crystal & method & remark & work of separation [J/m²] \\
\hline
two-layer TiZrS$_{4}$ slab & ML-r2SCAN+rVV10 & this method failed a lab check & 0.29 \\
two-layer PdS$_{3}$ slab & ML-r2SCAN+rVV10 & this method failed a lab check & 0.37 \\
two-layer V$_{2}$Te$_{3}$ slab & ML-r2SCAN+rVV10 & this method failed a lab check & 0.34 \\
two-layer AlNH$_{3}$F$_{3}$ slab & ML-r2SCAN+rVV10 & this method failed a lab check & 0.58 \\
two-layer ZrOsSe$_{4}$ slab & ML-r2SCAN+rVV10 & this method failed a lab check & 0.34 \\
bilayer SbAsO3 & ML-r2SCAN+rVV10 & this method failed a lab check & 0.36 \\
two-layer CuInP$_{2}$Se$_{6}$ slab & ML-r2SCAN+rVV10 & this method failed a lab check & 0.28 \\
two-layer Pb$_{3}$Sb$_{2}$Nb$_{6}$ slab & ML-r2SCAN+rVV10 & this method failed a lab check & 0.44 \\